Estimates, from a fitted model

For each compound: ML-estimated room-temperature thermal conductivity [W/(m K)]; ML-estimated coefficient of thermal expansion [10⁻⁶/K]
TiCoF6, 2.2 22.9
CrIn15Ag4S26, 1.8 10.8
ZnSnP1.01As0.99, 3.9 7.4
Nb2As0.89S0.11C, 23 7.9
Na2ZrSeO6, 2.9 14.0
RbSeBr2Cl, 0.43 42.0
Ho2BeSiCl2O13, 1.8 18.8
NaLi7Si2O8, 2.5 17.7
KHo(SO4)2, 2.3 17.5
Cu3NbS3.95Se0.05 [P-43m, No. 215], 3.9 11.5
S0.05Te0.95, 1.3 27.2
GeSbRu, 6.3 9.5
AgTaO2.94S0.06, 2.6 7.8
Dy2Si2S7, 1.5 8.9
AgSbO2, 1.3 13.8
Hf0.15Sc0.85Mg2, 22 17.4